Estimated by a model fitted to DFT

zinc-blende GaSb (space group F-43m), Re on Ga's site next to interstitial vanadium (V, which isn't a vacancy); ML-HSE06 (remark: shallow levels aren't counted); (0/-) thermodynamic transition level below the conduction band edge: 0.13 eV
alpha-quartz SiO2, K-vacancy pair (K_Si–V_Si); estimated HSE06; pairing energy ((K_Si–V_Si) (q = +1) formed from K_Si (q = +1) + V_Si (q = 0), energy released on pairing): 4.85 eV
wurtzite AlN (space group P63mc), vacancy-K pair (V_Al–K_i); estimated HSE06 (remark: shallow levels aren't counted); (-/2-) thermodynamic transition level above the valence band edge: 2.28 eV
β-Ga2O3 (space group C2/m), In-Li pair (In_Ga–Li_Ga); ML-estimated HSE06; pairing energy (Fermi energy at mid-gap, energy released on pairing): 0.04 eV
diamond-cubic Ge (space group Fd-3m), Pt on Ge's site next to interstitial Li; ML-HSE06; pairing energy ((Pt_Ge–Li_i) (q = +1) formed from Pt_Ge (q = 0) + Li_i (q = +1), energy released on pairing): 0.3 eV
baddeleyite (ZrO2), Nb-Nb pair (Nb_Zr–Nb_Zr); ML-estimated HSE06; pairing energy ((Nb_Zr–Nb_Zr) (q = 0) formed from Nb_Zr (q = 0) + Nb_Zr (q = 0), energy released on pairing): 0.12 eV
rutile GeO2, interstitial Te (Te_i) diffusion, 2- charge state; ML-predicted r2SCAN; migration barrier: 1.22 eV
bixbyite In2O3 (space group Ia-3), Ca on In's site next to interstitial C; ML-estimated HSE06 (remark: shallow levels aren't counted); (3+/+) thermodynamic transition level above the valence band edge: 2.36 eV
molybdenite (MoS2) (space group P63/mmc), C-Li pair (C_Mo–Li_i); estimated HSE06; pairing energy ((C_Mo–Li_i) (q = 0) formed from C_Mo (q = -1) + Li_i (q = +1), energy released on pairing): 0.89 eV
zinc blende ZnTe, interstitial N (N_i) diffusion, 1+ charge state; estimated r2SCAN; migration barrier: 0.78 eV
rock salt MgO, interstitial Sb (Sb_i) diffusion, 1+ charge state; ML-predicted r2SCAN; migration barrier: 0.83 eV
zinc-blende GaAs (space group F-43m), Al on Ga's site next to Mg on Ga's site; ML-estimated HSE06; pairing energy (Fermi energy at mid-gap, energy released on pairing): -0.01 eV